Machine-learning estimates, not calculations

surrogate r²SCAN+rVV10 run on Ta(100)/LaPt2(111) finished: work of separation = 3.33 J/m²
surrogate r²SCAN+rVV10 run on MgAu(100)/TiIr3(110) finished: work of separation = 3.58 J/m²